Estimates, from a fitted model

For each compound: ML-estimated volume per atom [Å³]; ML-estimated characteristic Debye temperature [K]
CsTm$_{2}$Co$_{3}$Te$_{5}$ = 27, 162
LiBa2Si3 = 27, 290
Na$_{2}$Mn$_{2}$NiO$_{6}$ = 11.1, 452
C$_{5}$H$_{6}$O$_{7}$Er = 10.0, 331
LiAl$_{3}$As$_{2}$Se$_{2}$ = 23, 331
RbAsB$_{2}$S$_{6}$ = 22, 220
KSr4Bi3O [I4/mcm] = 33, 176
SrY$_{2}$Tl$_{3}$B$_{3}$O$_{10}$ = 15.1, 284
SiC0.9Ge0.1 = 10.9, 1020
LiAg(CN)$_{2}$ = 16.7, 199
orthorhombic Ca$_{2}$ScCoTe$_{5}$ [Pbcm] = 27, 206
SrSb$_{2}$ = 31, 203
triclinic BiZnO(SbO$_{4}$) [P$\bar{1}$] = 13.2, 350
Dy$_{3}$Fe$_{29}$Si$_{4}$B$_{10}$ = 11.1, 499
CaTi(BS3)2 = 18.8, 353
cubic PSi$_{3}$ [Pm$\bar{3}$m] = 18.6, 496
O4H10I3NTa [P-1] = 14.5, 186
CdP$_{2}$H$_{8}$Se$_{4}$O$_{2}$ = 15.9, 194
Ca2LiInSi2 = 22, 379
Sc2RuPt3 = 16.3, 275
HoBrO = 19.9, 234
NaH2Er3Se = 19.5, 243
Br$_{6}$K$_{2}$Ta = 32, 117
SrNi2As2O8 [P-1] = 12.3, 403
K$_{4}$Cd$_{2}$Ge$_{3}$O$_{10}$ = 16.1, 314
V$_{2}$IrO$_{6}$ = 10.3, 522
CsGdO$_{2}$ = 19.4, 282
Sr$_{3}$Si$_{2}$H$_{6}$O$_{10}$ = 10.8, 463
Tl$_{2}$ZnGeTe$_{4}$ = 30, 138
In2Sc = 23, 251
Pd0.8Co0.2Pb0.94O2 [Imma] = 14.4, 231
Mg$_{2}$Mn$_{3}$Si$_{2}$ = 15.2, 450